Surrogate-model predictions

Calculations on the O-Na pair (O$_{\mathrm{C}}$–Na$_{\mathrm{i}}$) in C (Fd$\bar{3}$m) with surrogate HSE06 yield a complex binding energy for O$_{\mathrm{C}}$ (q = +1) + Na$_{\mathrm{i}}$ (q = +1) → (O$_{\mathrm{C}}$–Na$_{\mathrm{i}}$) (q = +2) (positive = bound) of -0.11 eV.